Ba7Ca8SnTe16 (I4); ML-HSE06+D3; estimated band gap 2.26 eV
MnSb4 (C2/c); ML-HSE; estimated band gap 0.00 eV
Rb2Au2PaTe4 (P4_2/m, #84); ML-HSE; estimated band gap 1.66 eV
CaAl2Se4 (Cccm, #66); ML-HSE; estimated band gap 3.85 eV
Rb3V4O12 (P4/mmm); ML-HSE; estimated band gap 1.77 eV
Mg3CdTe4 (P-43m, #215); ML-G0W0 with spin-orbit coupling; estimated band gap 3.17 eV
LiPF6 (R-3); ML-GW (G₀W₀@r2SCAN); estimated band gap 11.26 eV
Ti3Cu2Pd2As4 (Pm, #6); ML-HSE; estimated band gap 0.00 eV
KVO2(HPO4) (Pbca); ML-HSE; estimated band gap 3.92 eV
CsAg2I3 (P2_1, #4); ML-HSE; estimated band gap 3.27 eV
LiMg6InTe8 (Imm2, #44); ML-HSE; estimated band gap 2.18 eV
Sc8Bi3O16 (P1, #1); ML-HSE; estimated band gap 1.53 eV
Cs2Na3Li3RuF18 (C2/m, #12); ML-HSE; estimated band gap 1.78 eV
Ba6Li6Si3Tc2O20 (P-1, #2); ML-DD-r2SCANH; estimated band gap 2.95 eV
Na3B4HO8 (C2/m, #12); ML-GW (G₀W₀@r2SCAN); estimated band gap 8.54 eV
Cs2AgNbSe4 (Imm2); ML-HSE06 with spin-orbit coupling; estimated band gap 2.56 eV